Rough figures, taken from calculations and perturbed at random

Formula  Space group  Case  Functional  Remark  Result
α-quartz SiO2  P3221  Ga_Si-Na_i complex  approximate HSE06  the host may rearrange around Ga_Si–Na_i(-2); Ga_Si–Na_i(-2) may not be converged; some electrons of Ga_Si–Na_i(-2) may be the host's own; the host may rearrange around Na_i(-1)  complex binding energy with E_F at the conduction band's bottom 1.03 eV
m-HfO2  -  nearest-neighbor pair of a vacant O site and a W_Hf substitution  approximate HSE06  -  energy of the +3/+2 transition above the valence band top 3.66 eV